Approximate values: calculated results with some random noise added.

Here the free energy change per solute atom on segregation from the bulk to grain boundaries for Sr dissolved in Al at 500 K is given by approximate DFT-r2SCAN as about -1.58 eV.
The approximate DFT-HSE06 value of the energy barrier for migration within the (0 0 1) plane for Ge migration by the interstitial mechanism in InGaAs2 (P-4m2, ordered zinc-blende, charge +2) is 1.3 eV.
The short answer is that the approximate DFT-HSE06 pairing energy (S_O⁴⁺ + Hᵢ¹⁺ → (S_O–Hᵢ)⁵⁺, energy cost of separating the pair) for S on O's site next to interstitial H in beta-Ga2O3 (C2/m) (remark: S_O–H_i(+5) may not be converged; the host may rearrange around S_O–H_i(+5); S_O(+4) may not be converged; the host may rearrange around S_O(+4)) is about -0.9 eV.
In the case of the Ga–N complex (Ga_Zr–N_O) in baddeleyite (zirconium oxide), the metastable (1-/0) charge transition level above the VBM from approximate DFT-HSE06 is 2.83 eV.
Result for monolayer GaSe stacked on monolayer Sb₂Te₃ (remark: this method failed a lab check: barrier for holes), approximate r²SCAN+rVV10 with HSE06 band edges level, valence band offset E_v(bottom layer) − E_v(top layer): 1.0 eV.
For Er5Si3 on Si(001), with segregated Sr (remark: this method failed its lab check; 4f levels left out), we find the approximate r²SCAN with HSE06 band edges barrier height Φ_Bn to be 0.06 eV.
Here the work of separation for Pnma Co2Si(001) on Pnma TiSi(110) is given by approximate r²SCAN+rVV10 as 4.19 J/m^2.
The table lists the approximate DFT-HSE06 pairing energy (neutral pair from neutral constituents, energy cost of separating the pair) for Cd on In's site next to P on In's site in zinc-blende InP (F-43m) as 1.51 eV.
[approximate DFT-HSE06] The pairing energy (neutral pair from neutral constituents, energy cost of separating the pair) for the Zn–F complex (Zn_Si–Fᵢ) in elemental silicon-I is 2.33 eV.
Here the pairing energy (B_Si¹⁺ + La_Hf¹⁻ → (B_Si–La_Hf)⁰, energy cost of separating the pair) for B on Si's site next to La on Hf's site in HfSiO4 (I41/amd) is given by approximate DFT-r2SCAN as 1.39 eV.
Going by approximate DFT-r2SCAN, the pairing energy (Mg_In¹⁻ + N_P⁰ → (Mg_In–N_P)¹⁻, energy cost of separating the pair) for Mg on In's site next to N on P's site in zinc-blende InP (F-43m) should be about 0.40 eV.
We report the approximate HSE06 (VASP, unrelaxed, k points: 2) change in n-type Schottky barrier height for a-Co₀.₅₀Si₀.₅₀/Si interface model 1 with As_Si in plane 4 (site 1, 4 Si in the first shell) as about -0.80 eV.
Question: For a Σ3(111) grain boundary in Mo with O in hole 2 and O in hole 3, what is the energy of segregation per defect in approximate r²SCAN (Ansatz, relaxing)? Answer: about -2.17 eV.
